Crystal, Symmetry, Functional, Result
NiCs6Si2S8, P-1, ML-r2SCAN+rVV10, hole effective mass m_h* 21.0 m_0
ZnLi6Te4, Cmcm, "ML-r2SCAN+rVV10, without spin-orbit coupling, averaged at 300 K, over all directions", average hole effective mass 0.75 m_0
BaAl2ThP4, Fmm2, ML-r2SCAN, hole effective mass m_h* 0.82 m_0
Sc3BSe6, P-6m2, ML-r2SCAN+rVV10, hole effective mass m_h* 0.71 m_0
SnLa3LiS7, P6_3, ML-r2SCAN, hole effective mass m_h* 1.38 m_0
FrY14Lu3Se2O32, P-3, ML-r2SCAN, hole effective mass m_h* 7.6 m_0
WTi2O7, P2_1/m, ML-r2SCAN+rVV10, hole effective mass m_h* 3.5 m_0
K2PtC2O6, C2/m, ML-r2SCAN, hole effective mass m_h* 3.08 m_0
Mg4SiSn4As2P7, Cc, ML-r2SCAN, hole effective mass m_h* 1.20 m_0
C10H14BaN3O2, Cc, ML-r2SCAN+rVV10, hole effective mass m_h* 12.9 m_0
SiAs2O5, Cmc2_1, ML-r2SCAN, hole effective mass m_h* 2.58 m_0
TiNa8Sb4, Fd-3m, "ML-HSE06 with spin-orbit coupling where it matters, averaged at 300 K, over all directions", HSE06 mean hole effective mass m_h* 1.09 m_0
Ag5Fe2V9O3F33, Cm, ML-r2SCAN+U, hole effective mass m_h* 14.6 m_0
CaGe7As12, R-3, ML-r2SCAN, hole effective mass m_h* 0.52 m_0
Ca3CeTh2Cl18, P-1, ML-r2SCAN+rVV10, hole effective mass m_h* 5.4 m_0
Cu2CaO3, C2, ML-r2SCAN, hole effective mass m_h* 1.79 m_0
Sn3In2Cl8, C2/m, ML-r2SCAN+rVV10, hole effective mass m_h* 1.43 m_0
C10H10CoI, Cmcm, ML-r2SCAN+rVV10, hole effective mass m_h* 6.2 m_0
Rb2HgHCl5, Cmc21, ML-r2SCAN+rVV10, hole effective mass m_h* 4.3 m_0
Cd2In2Se5, R3m, ML-r2SCAN+rVV10, hole effective mass m_h* 0.92 m_0
BiZn3Ca4BrO8, P2_1/c, ML-r2SCAN, hole effective mass m_h* 1.69 m_0
Sn2AlTiS5, P21, ML-r2SCAN, hole effective mass m_h* 3.03 m_0
PuKCsCl5F, I4_1/a, ML-r2SCAN+rVV10, hole effective mass m_h* 10.0 m_0
LuB6O12H3, R3c, ML-r2SCAN, hole effective mass m_h* 9.3 m_0
RuFe3Ba5N4O8, Cc, ML-r2SCAN+U, hole effective mass m_h* 9.8 m_0
MgSbAsO6, P-31c, ML-r2SCAN, hole effective mass m_h* 4.9 m_0
CuFr2SbCl6, I4/mmm, ML-r2SCAN+rVV10, hole effective mass m_h* 0.43 m_0
YAg5Sn2Te4S2, P-1, ML-r2SCAN+rVV10, hole effective mass m_h* 0.48 m_0
MgCaBaP2, R3m, ML-r2SCAN, hole effective mass m_h* 0.69 m_0
MgDy2Se4 spinel, -, ML-r2SCAN, hole effective mass m_h* 0.93 m_0
CoCr4NaSe8, F-43m, ML-r2SCAN, hole effective mass m_h* 1.90 m_0
KMoO6As, Pnma, ML-r2SCAN, hole effective mass m_h* 7.2 m_0